Properties predicted by machine learning for possibly hypothetical materials

Be(0001)/NaTaO3(120) (orthorhombic perovskite type) interface
functional: ML-r2SCAN+rVV10 with HSE06 band edges
electron barrier: 0.12 eV